* Ti2Re2C2N (space group P-3m1, No. 164): ML-HSE06 estimated VBM–CBM gap 0.00 eV
* amorphous SiO2/HfO2 with a mixed-oxide dipole layer (50% In, 50% Nb): ML-r2SCAN (remark: a learned potential made the glass; this method failed a lab check; the HfO2 is largely crystalline) threshold voltage shift -0.139 V
* intermetallic Ni4AuZn5 (space group P4/mmm, No. 123): ML-r2SCAN heat of formation -0.23 eV atom⁻¹
* palladium (Pd) (space group Fm-3m, No. 225), dilute-limit Mo incorporation: ML-r2SCAN solution energy relative to the elemental solute -0.71 eV
* CaTeO (space group C2/c, No. 15): ML-r²SCAN+rVV10 bulk modulus K 46.8 GPa
* P42/mnm IrO2(110) on R-3c InF3(10-14), fit 2: ML-r²SCAN+rVV10 with HSE06 band edges (remark: this method failed a lab check) n-type Schottky barrier height 1.82 eV
* CaIrBN (space group P4/nmm, No. 129), neutral B vacancy (V_B), B-rich: ML-r2SCAN E_form 2.85 eV
* I4/mmm Ca2ZnN2(001) on R3m Sb2TeSe2(0001): ML-r²SCAN+rVV10 (remark: this method failed a lab check) ideal work of separation 0.54 J/m²